Rough figures, taken from calculations and perturbed at random

[approximate HSE06] β-Ga2O3 (space group C2/m), S on O's site next to Zn on Ga's site: binding energy (positive if they attract) (between neutral defects) = 1.28 eV
[approximate r²SCAN] HfO2 (space group Pca21), La migration by the interstitial mechanism, polar orthorhombic, charge +3 (remark: In r2SCAN a form with the displaced host atom further from the guest, or the host further rearranged, lies up to 0.3 eV below the lowest compact form; The r2SCAN search in 96 sites also met a path whose top is at only about 2.9 eV): migration barrier (along [0 0 1]) = 3.3 eV